# Neural-network predictions for real and hypothetical materials (not calculations)

When SrSi on diamond(110) is calculated with ML-r2SCAN with HSE06 band edges (remark: this method failed a lab check), the EF − Ev at the interface is 1.45 eV.

When MoNi4 on top of SiGe(110) is calculated with ML-r2SCAN with HSE06 band edges (remark: this method failed a lab check), the EF − Ev at the interface is 0.31 eV.

When Zr2Cu on ZnS(001) is calculated with ML-r2SCAN with HSE06 band edges (remark: this method failed a lab check), the EF − Ev at the interface is 2.46 eV.

When Mo3Ga on top of Ge(110) is calculated with ML-r2SCAN with HSE06 band edges (remark: this method failed a lab check), the EF − Ev at the interface is 0.11 eV.

We ran ML-r2SCAN with HSE06 band edges on YB12 on Ga2AsSb(001) (remark: this method failed a lab check) and found that its EF − Ev at the interface is 0.38 eV.

We ran ML-r2SCAN with HSE06 band edges on Zr2Si on top of AlGaN2(10-10) (remark: this method failed a lab check) and found that its EF − Ev at the interface is 2.65 eV.

When Rh3Se8 on SiGe(001) is calculated with ML-r2SCAN with HSE06 band edges (remark: this method failed a lab check), the EF − Ev at the interface is 0.48 eV.

When ScRu on 3C-SiC(110) is calculated with ML-r2SCAN with HSE06 band edges (remark: this method failed a lab check), the EF − Ev at the interface is 1.66 eV.